Surrogate-model predictions

| Crystal | Theory | Remark | Work of interfacial separation [J m-2] |
|---|---|---|---|
| I-42d CuGaS2(110) on F-43m AgI(110) | ML-predicted r2SCAN+rVV10 | - | 0.3 |
| Zr2Ni(110) [I4/mcm] covered by ruthenium dioxide (110) [P42/mnm] | ML-predicted r2SCAN+rVV10 | - | 5.6 |
| cadmium selenide (100) [F-43m] covered by Ti6O(0001) [P-31c] | ML-predicted r2SCAN+rVV10 | this method failed a lab check: work of separation | 2.6 |
| zirconium diboride (10-11) [P6/mmm] covered by VRh3(110) [Pm-3m] | ML-predicted r2SCAN+rVV10 | - | 4.5 |
| LaPd3(100) [Pm-3m] covered by palladium monotelluride (10-10) [P63/mmc] | ML-predicted r2SCAN+rVV10 | - | 2 |
| CaMg2Sb2(0001) [P-3m1] covered by ruthenium diboride (100) [Pmmn] | ML-predicted r2SCAN+rVV10 | this method failed a lab check: work of separation | 1.7 |
| Nb3S4(11-20) [P63/m] covered by lanthanum(0001) [P63/mmc] | ML-predicted r2SCAN+rVV10 | - | 2 |
| RbDyO2(0001) [R-3m] covered by calcium metaniobate (100) [Pbcn] | ML-predicted r2SCAN+rVV10 | - | 1.1 |
| indium antimonide (100) [F-43m] covered by Co2MnSi(110) [Fm-3m] | ML-predicted r2SCAN+rVV10 | this method failed a lab check: work of separation | 1.8 |
| Ima2 Ca2Ga2O5(110) on C2/c SrAl4O7(110) | ML-predicted r2SCAN+rVV10 | - | 2.1 |
| ditantalum silicide (112) [I4/mcm] covered by yttrium hexaboride (111) [Pm-3m] | ML-predicted r2SCAN+rVV10 | - | 3.4 |
| potassium oxide (111) [Fm-3m] covered by tantalum nitride (10-10) [P-62m] | ML-predicted r2SCAN+rVV10 | this method failed a lab check: work of separation | 1.7 |